Predictions of a model fitted to DFT (not calculations)

According to ML-r2SCAN, LaIn2SbO8 [Cmmm] has an electron polaron binding energy E_p of 112 meV.
At the ML-r2SCAN+rVV10 level, rhombohedral ZnB4P4S [R3m] shows a phonon free energy F_ph(50 K) of 87 meV/atom.
According to ML-r2SCAN+rVV10, monoclinic CaPb2HgBr8 [P2/m] has an estimated energy gap including spin-orbit interaction of 2.0 eV.
At the ML-r2SCAN level, triclinic NaBrO2·3H2O [P-1] shows a non-SOC r2SCAN band gap of 3.4 eV.